# Surrogate-model predictions (not first-principles results)

At the ML-r2SCAN level, non-crystalline Zr–P (65 at.% Zr and 35 at.% P) (remark: a learned potential made the glass; the modulus is about 15% above a fully relaxed glass's) shows a Young's modulus E of 136 GPa.
At the ML-r2SCAN+rVV10 level, ScLaAlOx glass (Sc:La:Al = 45:30:25) (remark: a learned potential made the glass) shows a Young's modulus E of 111 GPa.
According to ML-r2SCAN+rVV10, amorphous Hf77Zr19Mg4 oxide (remark: a learned potential made the glass) has a Young's modulus E of 149 GPa.
According to ML-r2SCAN+rVV10, Si-Mg-Al-Zr-O-N glass (cation ratio Si:Mg:Al:Zr = 46:30:12:12, N/(N+O) = 0.3) (remark: a learned potential made the glass) has a Young's modulus E of 134 GPa.
According to ML-r2SCAN+rVV10, Si0.58Y0.42Ox glass (remark: a learned potential made the glass) has a Young's modulus E of 88 GPa.
At the ML-r2SCAN+rVV10 level, Ga0.46Hf0.2Nb0.2Zn0.14Ox glass (remark: a learned potential made the glass) shows a Young's modulus E of 104 GPa.
According to ML-r2SCAN+rVV10, La0.74Si0.26Ox glass (remark: a learned potential made the glass) has a Young's modulus E of 78 GPa.
At the ML-r2SCAN+rVV10 level, amorphous As40Si40Ga20 oxide (remark: a learned potential made the glass) shows a Young's modulus E of 54 GPa.
At the ML-r2SCAN+rVV10 level, amorphous In63As37 oxide (remark: a learned potential made the glass) shows a Young's modulus E of 89 GPa.
At the ML-r2SCAN level, non-crystalline Ti–Ca–Ba–W (61 at.% Ti, 21 at.% Ca, 13 at.% Ba and 5 at.% W) (remark: a learned potential made the glass; the modulus is about 15% above a fully relaxed glass's) shows a Young's modulus E of 32.7 GPa.
According to ML-r2SCAN+rVV10, Si0.52Nb0.37Zr0.11Ox glass (remark: a learned potential made the glass) has a Young's modulus E of 63 GPa.
At the ML-r2SCAN+rVV10 level, amorphous Si74B16Ta10 oxide (remark: a learned potential made the glass) shows a Young's modulus E of 57 GPa.
At the ML-r2SCAN+rVV10 level, amorphous C71Ta29 at 2.627 g/cm³ (remark: a learned potential made the glass) shows a Young's modulus E of 312 GPa.
At the ML-r2SCAN+rVV10 level, amorphous Si65Y32Al3 oxynitride with 15% N (remark: a learned potential made the glass) shows a Young's modulus E of 101 GPa.
According to ML-r2SCAN, non-crystalline Co–Sc–B (72 at.% Co, 13 at.% Sc and 15 at.% B) (remark: a learned potential made the glass; the modulus is about 15% above a fully relaxed glass's) has a Young's modulus E of 143 GPa.
According to ML-r2SCAN+rVV10, amorphous Zr52As21Se27 (remark: a learned potential made the glass) has a Young's modulus E of 88 GPa.
According to ML-r2SCAN, non-crystalline Fe–Ga–B (82 at.% Fe, 8 at.% Ga and 10 at.% B) (remark: a learned potential made the glass; the modulus is about 15% above a fully relaxed glass's) has a Young's modulus E of 145 GPa.
According to ML-r2SCAN+rVV10, La–S glass (33 at.% La and 67 at.% S) (remark: a learned potential made the glass) has a Young's modulus E of 48.3 GPa.
According to ML-r2SCAN, amorphous Mo50Ti21B29 (remark: a learned potential made the glass; the modulus is about 15% above a fully relaxed glass's) has a Young's modulus E of 209 GPa.
According to ML-r2SCAN+rVV10, amorphous Ge21Si22Se57 (remark: a learned potential made the glass) has a Young's modulus E of 20.6 GPa.
According to ML-r2SCAN+rVV10, In0.65Ge0.3Al0.05Ox glass (remark: a learned potential made the glass) has a Young's modulus E of 99 GPa.
At the ML-r2SCAN+rVV10 level, amorphous Ta93La7 oxide (remark: a learned potential made the glass) shows a Young's modulus E of 89 GPa.
At the ML-r2SCAN+rVV10 level, Si:H glass (61 at.% H, ρ = 1.797 g/cm³) (remark: a learned potential made the glass) shows a Young's modulus E of 44.1 GPa.
According to ML-r2SCAN+rVV10, Nb-Lu-Sr-O-N glass (cation ratio Nb:Lu:Sr = 87:7:6, N/(N+O) = 0.5) (remark: a learned potential made the glass) has a Young's modulus E of 120 GPa.
At the ML-r2SCAN+rVV10 level, Ta-Al-O-N glass (cation ratio Ta:Al = 73:27, N/(N+O) = 0.5) (remark: a learned potential made the glass) shows a Young's modulus E of 148 GPa.
At the ML-r2SCAN+rVV10 level, Ta-O-N glass (N/(N+O) = 0.14) (remark: a learned potential made the glass) shows a Young's modulus E of 108 GPa.
At the ML-r2SCAN+rVV10 level, amorphous Hf69Nb21Si10 oxide (remark: a learned potential made the glass) shows a Young's modulus E of 123 GPa.
At the ML-r2SCAN+rVV10 level, amorphous Si45Ti42Ni13 oxide (remark: a learned potential made the glass) shows a Young's modulus E of 77 GPa.
At the ML-r2SCAN+rVV10 level, amorphous C66Al13B12N9 at 2.681 g/cm³ (remark: a learned potential made the glass) shows a Young's modulus E of 325 GPa.
At the ML-r2SCAN+rVV10 level, In–Si–Se glass (27 at.% In, 6 at.% Si and 67 at.% Se) (remark: a learned potential made the glass) shows a Young's modulus E of 25.7 GPa.
According to ML-r2SCAN+rVV10, AlGeOx glass (Al:Ge = 90:10) (remark: a learned potential made the glass) has a Young's modulus E of 158 GPa.
At the ML-r2SCAN level, non-crystalline Fe–W–Cr–P (61 at.% Fe, 9 at.% W, 7 at.% Cr and 23 at.% P) (remark: a learned potential made the glass; the modulus is about 15% above a fully relaxed glass's) shows a Young's modulus E of 152 GPa.